(1 0 2) CaFPZn surface (space group P4/nmm) by ML-r2SCAN meta-GGA => ionization energy 3.79 eV
InTlCl4 (space group Pnma), (101) surface by ML-r2SCAN+rVV10 => ionization energy 7.18 eV
(0 1 0) LaO4Ta surface (space group P2/c) by ML-r2SCAN+U => ionization energy 7.32 eV
Ca2PH (space group P4/nmm), (001) surface by ML-r2SCAN meta-GGA => ionization energy 3.31 eV
(1 1 2) ordered LiCdGa3As3.5P0.5 surface (space group P-4m2) by ML-r2SCAN+rVV10 => ionization energy 5.03 eV
C14H8Se2 (space group P21/c), (11-1) surface by ML-r2SCAN+rVV10 => ionization energy 5.26 eV
(0 0 1) AcC2CsO6 surface (space group C2/c) by ML-r2SCAN meta-GGA => ionization energy 5.55 eV
(0 1 0) ordered Hg0.25Mg0.75Se surface (space group Pmn2_1) by ML-r2SCAN meta-GGA => ionization energy 6.37 eV